# Neural-network predictions for known or invented materials (not calculations)

rhombohedral Y7Zr3Bi2CN8 (0001) (R3, no. 146) / ML-RPBE / adsorption energy of H by RPBE: -0.34 eV
Ba3AlAs3 (Cmce), (001) surface / ML-RPBE / adsorption energy of Cl by RPBE: -1.39 eV
BeSc3C2F3 (P63mc), (10-10) surface / an ML model of the study of adsorption in HSE06 (starting from r²SCAN's structures) / adsorption energy of H by HSE06: -0.49 eV
YTh2CPd2 (P-3m1), (01-12) surface / ML-RPBE / adsorption energy of H by RPBE: -0.65 eV